Neural-network predictions (not simulated directly):

Formula & System & Functional & Remark & Transition level above valence band (+1/0) [eV] \\
\hline
moskvinite KNa2YSi6O15 & Ti at the Y position & ML-HSE06 hybrid DFT & further charges may be stable & 3.59 \\